Machine-learning estimates, not calculations

Formula, Space group, System, Functional, Result
monoclinic ZrO2, P21/c, Ge on Zr's site next to interstitial Cu, ML-estimated hybrid DFT (HSE06), association energy (> 0 is attractive) for Ge_{Zr}⁰ + Cu_{i}¹⁺ -> (Ge_{Zr}-Cu_{i})¹⁺ 0.57 eV
alpha-Al2O3, -, zinc–sodium defect pair (Zn_{Al}–Na_{i}), ML-hybrid DFT (HSE06), association energy (> 0 is attractive) for Zn_{Al}¹⁻ + Na_{i}¹⁻ -> (Zn_{Al}-Na_{i})²⁻ 0.45 eV
AlAs, -, zinc–carbon defect pair (Zn_{Al}–C_{i}), estimated hybrid DFT (HSE06), association energy (> 0 is attractive) for neutral pair from neutral constituents 1.17 eV
4H-SiC, P6_3mc, arsenic–germanium defect pair (As_{C}–Ge_{Si}), estimated hybrid DFT (HSE06), association energy (> 0 is attractive) for EF at midgap -0.09 eV
ZnO, -, chlorine–zinc defect pair (Cl_{O}–Zn_{O}), ML-predicted hybrid DFT (HSE06), association energy (> 0 is attractive) for EF at the VBM -1.29 eV
GaAs, -, zinc–nitrogen defect pair (Zn_{Ga}–N_{i}), surrogate hybrid DFT (HSE06), association energy (> 0 is attractive) for EF at the VBM 0.65 eV
wurtzite GaN, P63mc, Sr on Ga's site next to Zn on Ga's site, ML-estimated hybrid DFT (HSE06), association energy (> 0 is attractive) for EF at the CBM -0.41 eV
Si, -, gallium–phosphorus defect pair (Ga_{Si}–P_{Si}), surrogate hybrid DFT (HSE06), association energy (> 0 is attractive) for Ga_{Si}¹⁻ + P_{Si}¹⁺ -> (Ga_{Si}-P_{Si})⁰ 0.78 eV
h-BN, P6_3/mmc, carbon–indium defect pair (C_{N}–In_{B}), ML-estimated hybrid DFT (HSE06), association energy (> 0 is attractive) for C_{N}¹⁻ + In_{B}⁰ -> (C_{N}-In_{B})¹⁻ 0.41 eV
c-BAs, -, fluorine–sodium defect pair (F_{As}–Na_{i}), surrogate hybrid DFT (HSE06), association energy (> 0 is attractive) for F_{As}¹⁺ + Na_{i}¹⁺ -> (F_{As}-Na_{i})²⁺ 0.12 eV
wurtzite AlN, P63mc, C on N's site next to interstitial N, estimated hybrid DFT (HSE06), association energy (> 0 is attractive) for C_{N}¹⁻ + N_{i}⁰ -> (C_{N}-N_{i})¹⁻ 0.85 eV
C, Fd-3m, vacancy of C next to interstitial Cu, surrogate hybrid DFT (HSE06), association energy (> 0 is attractive) for neutral pair from neutral constituents 7.04 eV
HfZrO4, Pc, "boron–tantalum defect pair (B_{Hf}–Ta_{Hf}), chemically ordered alloy", ML-estimated hybrid DFT (HSE06), association energy (> 0 is attractive) for EF at the CBM -0.64 eV
α-quartz SiO2, -, zinc–copper defect pair (Zn_{Si}–Cu_{i}), ML-predicted hybrid DFT (HSE06), association energy (> 0 is attractive) for Zn_{Si}⁰ + Cu_{i}¹⁺ -> (Zn_{Si}-Cu_{i})¹⁺ 3.22 eV
CuAu-I ordered InGaAs2, P-4m2, "Ta on In's site next to a vacancy of As, an ordered alloy", ML-hybrid DFT (HSE06), association energy (> 0 is attractive) for Ta_{In}¹⁺ + V_{As}¹⁺ -> (Ta_{In}-V_{As})²⁺ -0.14 eV
hexagonal La2O3, -, selenium–vacancy defect pair (Se_{O}–V_{O}), estimated hybrid DFT (HSE06), association energy (> 0 is attractive) for Se_{O}⁰ + V_{O}¹⁺ -> (Se_{O}-V_{O})¹⁺ 0.48 eV
ZnTe, -, hafnium–nickel defect pair (Hf_{Zn}–Ni_{i}), ML-estimated hybrid DFT (HSE06), association energy (> 0 is attractive) for neutral pair from neutral constituents 0.33 eV
2H-MoS2, P6_3/mmc, magnesium–beryllium defect pair (Mg_{Mo}–Be_{i}), ML-predicted hybrid DFT (HSE06), association energy (> 0 is attractive) for neutral pair from neutral constituents 3.61 eV
ZnSe, -, indium–vacancy defect pair (In_{Zn}–V_{Zn}), surrogate hybrid DFT (HSE06), association energy (> 0 is attractive) for EF at midgap 0.85 eV
InP, -, nitrogen–niobium defect pair (N_{P}–Nb_{In}), surrogate hybrid DFT (HSE06), association energy (> 0 is attractive) for N_{P}⁰ + Nb_{In}²⁺ -> (N_{P}-Nb_{In})²⁺ -0.1 eV
bixbyite In2O3, -, selenium–fluorine defect pair (Se_{O}–F_{i}), estimated hybrid DFT (HSE06), association energy (> 0 is attractive) for EF at midgap 1.29 eV
ferroelectric orthorhombic HfO2, -, vacancy–potassium defect pair (V_{O}–K_{i}), ML-estimated hybrid DFT (HSE06), association energy (> 0 is attractive) for V_{O}²⁻ + K_{i}¹⁻ -> (V_{O}-K_{i})³⁻ 1.24 eV
beta-Ga2O3, -, tungsten–nickel defect pair (W_{Ga}–Ni_{i}), ML-predicted hybrid DFT (HSE06), association energy (> 0 is attractive) for neutral pair from neutral constituents 0.4 eV
rutile GeO2, P4_2/mnm, nitrogen–tellurium defect pair (N_{O}–Te_{O}), ML-predicted hybrid DFT (HSE06), association energy (> 0 is attractive) for N_{O}⁰ + Te_{O}⁴⁺ -> (N_{O}-Te_{O})⁴⁺ 1.68 eV